Estimated by a model fitted to DFT

film of C15 LuIr2 (111) on trigonal Pd3P2S8 (0001) | surrogate r²SCAN+rVV10 (remark: this method failed a lab check: work of separation) | work of separation: 1.7 J/m²
film of monoclinic Pt3Si (110) on hcp Er (0001) | surrogate r²SCAN+rVV10 | work of separation: 4.5 J/m²
film of CrB-type TaB (010) on δ-NbN (100) | surrogate r²SCAN+rVV10 | work of separation: 5.9 J/m²
C2/m Sr2Ru3O10(100) on Fm-3m ScS(100) | surrogate r²SCAN+rVV10 | work of separation: 3.4 J/m²
Pm-3m LuPd(110) on Pm-3m VRh3(110) | surrogate r²SCAN+rVV10 | work of separation: 4 J/m²
film of tetragonal HfH2 (101) on orthorhombic SrCaSn (001) | surrogate r²SCAN+rVV10 (remark: this method failed a lab check: work of separation) | work of separation: 1.1 J/m²
Ta(110) on B-ended AlB2(0001) (aluminium diboride structure) | surrogate r²SCAN+rVV10 (remark: this method has passed no lab check, and failed one on pairs that react) | work of separation: 5.6 J/m²
film of Pu2C3-type Y2C3 (100) on orthorhombic BaH2 (100) | surrogate r²SCAN+rVV10 (remark: this method failed a lab check: work of separation) | work of separation: 1.4 J/m²
film of tetragonal W5Si3 (110) on tetragonal V5Si3 (101) | surrogate r²SCAN+rVV10 | work of separation: 4.7 J/m²
film of monoclinic TaS3 (10-2) on cubic HfC (100) | surrogate r²SCAN+rVV10 | work of separation: 1 J/m²
Pbcn Mo2C(010) on Pm-3m TmMg(110) | surrogate r²SCAN+rVV10 | work of separation: 3.7 J/m²
Zn (0001)/Ca-terminated CaTiO3 (010) | surrogate r²SCAN+rVV10 (remark: this method failed a lab check: a work of adhesion's change between two substrates) | work of separation: 0.7 J/m²
film of trigonal Ni2In3 (10-10) on cubic MgSe (100) | surrogate r²SCAN+rVV10 (remark: this method failed a lab check: work of separation) | work of separation: 0.7 J/m²
film of cubic LuMg (110) on fcc Al (100) | surrogate r²SCAN+rVV10 | work of separation: 2.4 J/m²
R-3m RbLaSe2(10-14) on P42/mnm MgH2(100) | surrogate r²SCAN+rVV10 | work of separation: 0.6 J/m²
film of orthorhombic Mo2C (010) on α-GaGeTe (0001) | surrogate r²SCAN+rVV10 (remark: this method failed a lab check: work of separation) | work of separation: 1.5 J/m²